README: all listed values are machine-learned estimates of what the stated method would give and should not be cited as calculations or measurements. Some random noise has been added.

Method: surrogate r2SCAN; property: segregation energy per atom (most stable interface position minus a position inside the semiconductor); structure: one Ga atom in place of a host Si atom at the interface that Si(001) forms with Ni3Ge (remark: an idealized interface); value: -1.1 eV.
Checked the surrogate HSE06 pair binding energy (neutral charge states, negative if unbound) for the Cl_N substitutional defect next to substitutional Se on the N site in wurtzite GaN and got 0.06 eV.
With exchange and correlation described by surrogate HSE06, the neutral binding energy (referenced to the two isolated neutral defects, positive if pairing is favoured) for Si3N4 with the Pt interstitial sitting right next to interstitial Cr is about 1.9 eV.
If surrogate r2SCAN is used for an overlayer of Cr(110) on Sn-ended Zr2SnC(0001) (211 MAX structure) with S at 6.1 atoms per nm² at the buried interface (remark: not checked against measurements), the resulting relaxed interfacial work of separation is 0.3 J/m².
With the surrogate r2SCAN functional, the best-site segregation energy (interface minus semiconductor interior) for the Al_Si substitutional defect where CaSi meets Si(110) (remark: an idealized interface) works out to -0.21 eV.
